Approximate values from a learned model for known or invented materials (not calculations):

ML-r²SCAN+rVV10 with HSE06 band edges gives the cubic BaS (100)/trigonal SiO2 (10-10) heterojunction a valence band offset of BaS with respect to SiO2 of 2.49 eV. ML-r²SCAN+rVV10 with HSE06 band edges predicts that the rhombohedral Al2O3 (01-12)/cubic PbS (110) heterojunction, lattice match 3 has a valence band offset of Al2O3 with respect to PbS of -3.27 eV. ML-r²SCAN+rVV10 with HSE06 band edges predicts that the orthorhombic CaTiO3 (100)/tetragonal CdZnTe2 (001) [zincblende (100)] heterojunction, lattice match 2 has a valence band offset of CaTiO3 with respect to CdZnTe2 of -3.13 eV. ML-r²SCAN+rVV10 with HSE06 band edges gives the tetragonal CdGeAs2 (100)/C54 RuAl2 (101) heterojunction a valence band offset of CdGeAs2 with respect to RuAl2 of -0.57 eV. ML-r²SCAN+rVV10 with HSE06 band edges gives the trigonal TiS2 (0001)/rhombohedral Al2O3 (01-12) heterojunction, lattice match 2 a valence band offset of TiS2 with respect to Al2O3 of 2.01 eV. ML-r²SCAN+rVV10 with HSE06 band edges gives R-3m LaSb5O12(10-14) on Fm-3m NaH(100) a valence band offset of LaSb5O12 with respect to NaH of -1.49 eV. ML-r²SCAN+rVV10 with HSE06 band edges gives the tetragonal Ba3In2O6 (001)/orthorhombic Sc2Se3 (001) heterojunction a valence band offset of Ba3In2O6 with respect to Sc2Se3 of -1.75 eV. ML-r²SCAN+rVV10 with HSE06 band edges predicts that Pmc21 InGaN2(100) [wurtzite (11-20)] on Pm-3m CsPbCl3(100) has a valence band offset of InGaN2 with respect to CsPbCl3 of -0.88 eV. ML-r²SCAN+rVV10 with HSE06 band edges predicts that the cubic PbS (100)/hexagonal TlInS2 (0001) heterojunction has a valence band offset of PbS with respect to TlInS2 of -0.05 eV. ML-r²SCAN+rVV10 with HSE06 band edges predicts that the cubic RbAu (110)/cubic CsPbBr3 (100) heterojunction has a valence band offset of RbAu with respect to CsPbBr3 of 0.80 eV. ML-r²SCAN+rVV10 with HSE06 band edges predicts that F-43m GaN(110) on P-3m1 SnS2(0001) has a valence band offset of GaN with respect to SnS2 of 0.89 eV. ML-r²SCAN+rVV10 with HSE06 band edges predicts that the cubic CsHgF3 (100)/B1 MgO (100) heterojunction, lattice match 2 has a valence band offset of CsHgF3 with respect to MgO of -0.61 eV. ML-r²SCAN+rVV10 with HSE06 band edges predicts that the tetragonal SnO2 (100)/monoclinic Ga2O3 (100) heterojunction has a valence band offset of SnO2 with respect to Ga2O3 of -0.18 eV. ML-r²SCAN+rVV10 with HSE06 band edges gives Pnma SrY2O4(001) on P3221 SiO2(10-10) a valence band offset of SrY2O4 with respect to SiO2 of 1.48 eV. ML-r²SCAN+rVV10 with HSE06 band edges gives the tetragonal CuGaS2 (110)/tetragonal CdZnTe2 (100) [zincblende (110)] heterojunction a valence band offset of CuGaS2 with respect to CdZnTe2 of -0.23 eV. ML-r²SCAN+rVV10 with HSE06 band edges gives the chalcopyrite CuBS2 (110)/cubic SiGe (110) heterojunction a valence band offset of CuBS2 with respect to SiGe of -1.16 eV. ML-r²SCAN+rVV10 with HSE06 band edges predicts that the cubic PbTe (110)/P-AuBr (001) heterojunction has a valence band offset of PbTe with respect to AuBr of 1.08 eV. ML-r²SCAN+rVV10 with HSE06 band edges gives the orthorhombic GeS (001)/rhombohedral Al2O3 (0001) heterojunction a valence band offset of GeS with respect to Al2O3 of 2.44 eV. ML-r²SCAN+rVV10 with HSE06 band edges gives Fm-3m NaH(100) on Pbam SrZrO3(001) a valence band offset of NaH with respect to SrZrO3 of 0.61 eV. ML-r²SCAN+rVV10 with HSE06 band edges gives Amm2 BaTiO3(100) on P42/mnm SnO2(100) a valence band offset of BaTiO3 with respect to SnO2 of 0.75 eV. ML-r²SCAN+rVV10 with HSE06 band edges predicts that the cubic TlBr (110)/tetragonal SnF4 (001) heterojunction has a valence band offset of TlBr with respect to SnF4 of 5.48 eV. ML-r²SCAN+rVV10 with HSE06 band edges predicts that Fm-3m Mg2Si(110) on P63/mmc CuAlO2(10-10) has a valence band offset of Mg2Si with respect to CuAlO2 of 2.09 eV. ML-r²SCAN+rVV10 with HSE06 band edges gives the double perovskite Ca3WO6 (10-1)/TiO2 (101) (P42/mnm) heterojunction a valence band offset of Ca3WO6 with respect to TiO2 of -1.05 eV. ML-r²SCAN+rVV10 with HSE06 band edges predicts that the orthorhombic BaCl2 (001)/cubic C (111) heterojunction has a valence band offset of BaCl2 with respect to C of -0.86 eV. ML-r²SCAN+rVV10 with HSE06 band edges gives the cubic ZnTe (111)A/tetragonal SnO2 (100) heterojunction a valence band offset of ZnTe with respect to SnO2 of 3.17 eV. ML-r²SCAN+rVV10 with HSE06 band edges gives F-43m GaP(110) on Pbam PbZrO3(100), fit 2 a valence band offset of GaP with respect to PbZrO3 of 0.53 eV. ML-r²SCAN+rVV10 with HSE06 band edges predicts that the cubic RbCl (100)/t-HfO2 (100) heterojunction, lattice match 2 has a valence band offset of RbCl with respect to HfO2 of -0.75 eV. ML-r²SCAN+rVV10 with HSE06 band edges predicts that the sillenite-type Bi12GeO20 (100)/tetragonal InGaSb2 (100) [zincblende (110)] heterojunction, lattice match 2 has a valence band offset of Bi12GeO20 with respect to InGaSb2 of -2.50 eV. ML-r²SCAN+rVV10 with HSE06 band edges gives the orthorhombic GeS (001)/monoclinic V2O5 (001) heterojunction, lattice match 2 a valence band offset of GeS with respect to V2O5 of 2.22 eV. ML-r²SCAN+rVV10 with HSE06 band edges gives Ia-3 La2O3(110) on C2/c MgGeO3(110) a valence band offset of La2O3 with respect to MgGeO3 of 1.21 eV. ML-r²SCAN+rVV10 with HSE06 band edges gives R-3m RbLuSe2(0001) on Pmc21 AlInN2(010) [wurtzite (10-10)], fit 2 a valence band offset of RbLuSe2 with respect to AlInN2 of 2.12 eV. ML-r²SCAN+rVV10 with HSE06 band edges predicts that the trigonal CaCd2Sb2 (0001)/hexagonal MoS2 (0001) heterojunction, lattice match 2 has a valence band offset of CaCd2Sb2 with respect to MoS2 of 1.33 eV.